Au6Ir23Ag3Lu2 (P4/mmm) by ML-r²SCAN => cohesive energy per atom 5.97 eV/atom
Ir4Ru4LaSr2HfSi4As4 (P4/mmm) by ML-r²SCAN => cohesive energy per atom 5.80 eV/atom
Ir5NiCu2B2 (P4/mbm) by ML-r²SCAN => cohesive energy per atom 6.16 eV/atom
PuYNa2Te4 (Cmmm) by ML-r2SCAN+rVV10 => cohesive energy per atom 4.03 eV/atom
B10Br8FNSe2S (P-1) by ML-r2SCAN+rVV10 => cohesive energy per atom 4.47 eV/atom
Mn4CdCuS8 (F-43m) by ML-r²SCAN => cohesive energy per atom 3.80 eV/atom
SnCu4Te4 (R3m) by ML-r2SCAN+rVV10 => cohesive energy per atom 3.40 eV/atom
Ti2GeN (C2/c) by ML-r²SCAN => cohesive energy per atom 5.75 eV/atom